{"compound": "Sr3CaHgSe4O", "space_group": "P-1", "method": "ML-HSE", "estimated band gap [eV]": 2.53}
{"compound": "RbNa2Ga4CuO8", "space_group": "P-1", "method": "ML-r²SCAN", "electronic permittivity by r2SCAN": 3.18}
{"compound": "Al7ZnIn2Pd10", "space_group": "C2/m", "system": "(201) surface", "method": "ML-r²SCAN", "surface energy [J/m²]": 1.27}
{"compound": "Ba9Ca3Lu4Fe8O30", "space_group": "P1", "method": "ML-HSE06, on the structure from r2SCAN+U", "electronic permittivity": 4.06}
{"compound": "La3AlZrTe7", "space_group": "P63", "method": "ML-r2SCAN+rVV10", "mean electron effective mass [electron masses]": 0.94}
{"compound": "glassy (Y2O3)0.481(MgO)0.37(SiO2)0.148", "method": "ML-r²SCAN", "remark": "a learned potential made the glass", "formation energy [eV/atom]": -3.41}
{"compound": "RbB5C", "space_group": "P3_1", "method": "ML-r²SCAN", "mean lattice thermal conductivity with one isotope of each element at 300 K by the Boltzmann equation in r2SCAN [W/(m K)]": 36}
{"compound": "Sr2SnVO6", "space_group": "P2_1/c", "system": "neutral O-site vacancy, O-rich conditions", "method": "ML-r2SCAN+U", "formation energy [eV]": 4.31}
{"compound": "Hf3Ge2Te2P3Se5", "space_group": "C2/m", "method": "ML-PBEsol with spin–orbit coupling", "resistivity at 300 K [μΩ cm]": 49}
{"compound": "interface between a-GaLaO3 and 1L-WS2", "method": "ML-r2SCAN with hybrid band edges", "remark": "a learned potential made the glass; this method failed a lab check", "electron barrier [eV]": 2.33}
{"compound": "glassy B65N35 (at.%, 3.126 g/cc)", "method": "ML-r2SCAN+rVV10", "remark": "a learned potential made the glass", "formation energy [eV/atom]": -0.46}
{"compound": "ZrB12/ZnSe (001)", "method": "ML-r2SCAN with HSE06 band edges", "remark": "this method failed a lab check", "electron barrier [eV]": 0.77}